Neural-network predictions for real and hypothetical materials.

Compound	Symmetry	Theory	Reflectance below the gap
InAgSnS2O2	P-1	ML-DFT (r2SCAN)	0.164
Ga4Te3S3O24	P-1	ML-hybrid DFT (HSE06)	0.076
Tl2Ba3Cu2As2S10	C2/m	ML-r2SCAN and r2SCAN+rVV10	0.187
BaMnF6	R-3m	ML-hybrid DFT (HSE06)	0.0535
CsCdCl3	Pm-3m	ML-hybrid DFT (HSE06)	0.078
CdSc2TiO6	R3	ML-DFT (r2SCAN)	0.143
Ba3In2(AsO4)4	P21/c	ML-hybrid DFT (HSE06)	0.071
Ca2CoAsO6	P21/c	ML-hybrid DFT (HSE06)	0.137
ErY2O4Br	P4/mmm	ML-DFT (r2SCAN)	0.107
As2WO4(TeO3)2	C2/c	ML-hybrid DFT (HSE06)	0.112
Y3CuHg2F15	P-1	ML-hybrid DFT (HSE06)	0.0460
BaLa2Cr2O7	I4/mmm	ML-hybrid DFT (HSE06)	0.135
NbGaSiW2O10	P21/c	ML-hybrid DFT (HSE06)	0.179
NiMo3F20	P-1	ML-r2SCAN+U+rVV10 and HSE06	0.0478
Y2RuPtSb2	I-42d	ML-hybrid DFT (HSE06)	0.345
YBi2O4Br	P4/mmm	ML-DFT (r2SCAN)	0.156
Sr2YSbO6	P21/c	ML-hybrid DFT (HSE06)	0.095
Ba3Na2Ag4Ge3Te12	P3m1	ML-DFT (r2SCAN)	0.246
Cd2NiTeO6	C2/m	ML-hybrid DFT (HSE06)	0.119
Ag2CoGeS4	Pc	ML-hybrid DFT (HSE06)	0.180
RbHf2(AsO4)3	I-4m2	ML-DFT (r2SCAN)	0.076
Ca(O2)2	P21/c	ML-r2SCAN and HSE06	0.0548
CaVO3Cl	Pnma	ML-hybrid DFT (HSE06)	0.097